{"compound": "Li3N (10-10)/In6S7 (100)", "method": "ML-r²SCAN+rVV10 with HSE06 band edges", "valence band offset E_v(Li3N) − E_v(In6S7) [eV]": -0.02}
{"compound": "FeBr3Cl4", "space_group": "Imm2", "method": "ML-r²SCAN+U+rVV10", "effective mass of electrons [m₀]": 3.6}
{"compound": "SrCd4In", "space_group": "F-43m", "method": "ML-DFT-r2SCAN", "Drude plasma energy ħΩ_p [eV]": 5.42}
{"compound": "amorphous Si54Y24Mg14La8 oxide", "method": "ML-DFT-r2SCAN", "remark": "a learned potential made the glass", "estimated band gap including tail states [eV]": 4.56}
{"compound": "Ca8MgZrSnIr2", "space_group": "Cm", "method": "ML-DFT-r2SCAN", "ΔE_f [eV/atom]": -0.36}
{"compound": "K2Cd2OSe2", "space_group": "Pmmm", "method": "ML-r²SCAN+rVV10", "ΔE_f [eV/atom]": -1.16}
{"compound": "MoS2 monolayer covered by amorphous Ti0.4Ir0.6O2", "method": "ML-r²SCAN with hybrid band edges", "remark": "a learned potential made the glass; this method failed a lab check", "conduction band offset E_c(Ir0.6Ti0.4O2) − E_c(MoS2) [eV]": 0.61}
{"compound": "Cs4Cd3As2S2", "space_group": "Cccm", "method": "ML-HSE06+D3", "estimated band gap [eV]": 1.77}
{"compound": "HfSnO4", "space_group": "P1", "system": "neutral V_O defect, O-rich conditions", "method": "ML-DFT-r2SCAN", "formation enthalpy [eV]": 4.39}
{"compound": "TiCo2/Si (001) stack", "method": "ML-r²SCAN with HSE06 band edges", "remark": "this method failed a lab check", "barrier height Φ_Bn [eV]": 0.46}
{"compound": "PdCu3/4H-SiC (000-1) stack", "method": "ML-r²SCAN with HSE06 band edges", "remark": "this method failed a lab check", "barrier height Φ_Bn [eV]": 1.27}
{"compound": "amorphous tin indium oxide (Sn0.59In0.41O1.795)", "method": "ML-DFT-r2SCAN", "remark": "a learned potential made the glass", "static relative permittivity": 15.3}
{"compound": "ScWSi", "space_group": "Pnma", "method": "ML-DFT-r2SCAN", "α_V/3 at 300 K [ppm/K]": 6.8}
{"compound": "amorphous Ta58B24Zr11Mg7 oxide", "method": "ML-r²SCAN with HSE06's shift", "remark": "a learned potential made the glass; this method failed a lab check", "estimated E_g (Tauc) [eV]": 4.82}
{"compound": "SrY2O4", "space_group": "Cmcm", "system": "N_O defect", "method": "ML-r²SCAN with HSE06 band edges", "remark": "further charges may be stable", "trap level E_t − E_v (0/1−) [eV]": 2.14}
{"compound": "Dy2Pd2Ga", "space_group": "R3m", "method": "ML-DFT-r2SCAN", "Drude plasma energy ħΩ_p [eV]": 3.61}
{"compound": "amorphous Si48Al47La5 oxide", "method": "ML-DFT-r2SCAN", "remark": "a learned potential made the glass", "energy of formation (E_form) [eV/atom]": -3.05}
{"compound": "Pb3Mg", "space_group": "I-42d", "system": "(102) facet", "method": "an ML model of the study of adsorption in HSE06 (starting from r²SCAN's structures)", "HSE06 ΔE_ads(S) [eV]": -0.70}
{"compound": "Rh host with H solute at T = 700 K", "method": "ML-DFT-r2SCAN", "free energy of solute segregation to grain boundaries [eV]": -0.37}
{"compound": "TiPt8/CdSe (0001) stack", "method": "ML-DFT-r2SCAN", "specific interfacial energy [J m-2]": 0.86}
{"compound": "Mo3Mn3B4", "space_group": "Amm2", "system": "(010) facet", "method": "ML-DFT-r2SCAN", "surface energy [J m-2]": 3.08}
{"compound": "NiAl (110)/B-terminated TiB2 (0001)", "method": "ML-r²SCAN+rVV10", "remark": "this method failed a lab check", "work of separation (WoS) [J m-2]": 4.04}
{"compound": "SnS2", "space_group": "P-3m1", "system": "Ga on Sn's site", "method": "ML-r²SCAN+rVV10 with HSE06 band edges", "remark": "further charges may be stable", "trap level E_t − E_v (0/1−) [eV]": 0.74}
{"compound": "ScAu3", "space_group": "Pmmn", "system": "(100) facet", "method": "ML-DFT-r2SCAN", "work function φ [eV]": 4.46}